Estimated by a model fitted to DFT

- zinc-blende ZnSe in F-43m, Fe on Zn's site next to Zr on Zn's site: ML-predicted HSE06 hybrid DFT Eb for neutral pair from neutral constituents (isolated defects minus complex) 0.23 eV
- ferroelectric orthorhombic hafnium dioxide, Fe(Hf)-V(O) associate: surrogate HSE06 hybrid DFT Eb for Fe(Hf)⁰ + V(O)⁺² ⇌ (Fe(Hf)–V(O))⁺² (isolated defects minus complex) 0.64 eV
- rhombohedral lithium metatantalate, B hopping between interstitial positions, singly negative: ML-predicted r2SCAN meta-GGA migration barrier 1.29 eV
- α-Al2O3 in R-3c, Cd on Al's site next to La on Al's site: ML-HSE06 hybrid DFT Eb for Cd(Al)⁺¹ + La(Al)⁺¹ ⇌ (Cd(Al)–La(Al))⁺² (isolated defects minus complex) 0.4 eV
- C in Fd-3m, interstitial Co next to interstitial Na: surrogate HSE06 hybrid DFT Eb for Co(i)⁺¹ + Na(i)⁺¹ ⇌ (Co(i)–Na(i))⁺² (isolated defects minus complex) -0.89 eV
- garnet Y3Al5O12, vanadium hopping between interstitial positions, doubly positive: ML-predicted r2SCAN meta-GGA migration barrier 1.1 eV
- 4H-SiC in P63mc, Bi on C's site next to interstitial vanadium (V, which isn't a vacancy): estimated HSE06 hybrid DFT (remark: shallow levels aren't counted) donor level (+1/0) below Ec 0.99 eV
- wurtzite gallium(III) nitride in #186, Li(Ga)-Sn(Ga) associate: ML-estimated HSE06 hybrid DFT Eb for Li(Ga)⁰ + Sn(Ga)⁺¹ ⇌ (Li(Ga)–Sn(Ga))⁺¹ (isolated defects minus complex) 0.26 eV